Machine-learning estimates for materials that may not exist.

Rh(001) on YAlO₃(001) (orthorhombic perovskite structure) was studied in ML-r2SCAN+rVV10 with HSE06 band edges, where its Ec − EF at the interface equals 3.89 eV.
Within ML-r2SCAN+rVV10 with HSE06 band edges, Cd(0001) on AlF₃(101̄0) (rhombohedral trifluoride structure) is found to have an Ec − EF at the interface of 1.62 eV.
Cu(001) on LaOBr(001) (matlockite structure) was studied in ML-r2SCAN+rVV10 with HSE06 band edges, where its Ec − EF at the interface equals 1.31 eV.
Co(0001) on HfSiO4(101) (zircon structure) was studied in ML-r2SCAN+rVV10 with HSE06 band edges, where its Ec − EF at the interface equals 3.73 eV.
Within ML-r2SCAN+rVV10 with HSE06 band edges, Ag(001) on YAlO3(100) (orthorhombic perovskite structure) is found to have an Ec − EF at the interface of 3.28 eV.
Zn(0001) on SrF₂(111) (fluorite structure) was studied in ML-r2SCAN+rVV10 with HSE06 band edges, where its Ec − EF at the interface equals 3.39 eV.
Within ML-r2SCAN+rVV10 with HSE06 band edges, Os(0001) on Sr₂TiO₄(001) (K2NiF4 structure) is found to have an Ec − EF at the interface of 1.01 eV.
Within ML-r2SCAN+rVV10 with HSE06 band edges, Re(0001) on V₂O₅(001) (shcherbinaite structure) is found to have an Ec − EF at the interface of 0.46 eV.
Au(001) on La₂SiO₅(1̄01) (X1 oxyorthosilicate structure) was studied in ML-r2SCAN+rVV10 with HSE06 band edges, where its Ec − EF at the interface equals 3.55 eV.
Within ML-r2SCAN+rVV10 with HSE06 band edges, Mo(110) on Sn-ended SrSnO₃(010) (orthorhombic perovskite structure) is found to have an Ec − EF at the interface of 0.22 eV.
Within ML-r2SCAN+rVV10 with HSE06 band edges, Rh(001) on PbWO4(001) (scheelite structure) is found to have an Ec − EF at the interface of 1.91 eV.
CuAu(101) on BN(0001) (layered boron nitride structure) was studied in ML-r2SCAN+rVV10 with HSE06 band edges, where its Ec − EF at the interface equals 3.53 eV.
Within ML-r2SCAN+rVV10 with HSE06 band edges, Re(0001) on YAlO₃(010) (orthorhombic perovskite structure) is found to have an Ec − EF at the interface of 3.85 eV.
Zn(0001) on SiO₂(0001) (quartz structure) was studied in ML-r2SCAN+rVV10 with HSE06 band edges, where its Ec − EF at the interface equals 2.30 eV.
Within ML-r2SCAN+rVV10 with HSE06 band edges, Ga(010) on Zr-ended SrZrO₃(101) (orthorhombic perovskite structure) is found to have an Ec − EF at the interface of 1.84 eV.
Ce(001) on Sc₂O₃(110) (bixbyite structure) was studied in ML-r2SCAN+rVV10 with HSE06 band edges, where its Ec − EF at the interface equals 1.16 eV.
Within ML-r2SCAN+rVV10 with HSE06 band edges, Au(001) on Hf-ended SrHfO3(010) (orthorhombic perovskite structure) is found to have an Ec − EF at the interface of 3.12 eV.
Within ML-r2SCAN+rVV10 with HSE06 band edges, NiAl(110) on TiO₂(101) (rutile structure) is found to have an Ec − EF at the interface of 0.39 eV.
CuAu(101) on TiO2-ended SrTiO₃(001) (cubic perovskite structure) was studied in ML-r2SCAN+rVV10 with HSE06 band edges, where its Ec − EF at the interface equals 0.42 eV.
Within ML-r2SCAN+rVV10 with HSE06 band edges, Cu₃Au(111) on ZnTiO₃(101̄4) (ilmenite structure) is found to have an Ec − EF at the interface of 1.46 eV.
Within ML-r2SCAN+rVV10 with HSE06 band edges, Pt(111) on YTaO₄(010) (M′-fergusonite structure) is found to have an Ec − EF at the interface of 1.93 eV.
In(101) on Bi₂O₃(1̄01) (bismite structure) was studied in ML-r2SCAN+rVV10 with HSE06 band edges, where its Ec − EF at the interface equals 1.21 eV.
Ti(0001) on YAlO3(100) (orthorhombic perovskite structure) was studied in ML-r2SCAN+rVV10 with HSE06 band edges, where its Ec − EF at the interface equals 2.42 eV.
Within ML-r2SCAN+rVV10 with HSE06 band edges, Ru(0001) on Cu2O(111) (cuprite structure) is found to have an Ec − EF at the interface of 1.00 eV.